Learned estimates of DFT results for real and hypothetical materials (not first-principles results):

PbTi15O32 [P31m] by ML-G0W0 with spin-orbit coupling → estimated band-gap energy 3.7 eV
R-3m Sb2Te2Se(0001) on P42/mnm SnO2(100), fit 2 by ML-r2SCAN+rVV10 with HSE06 band edges → valence band discontinuity ΔEv (positive if higher in the film) 3.4 eV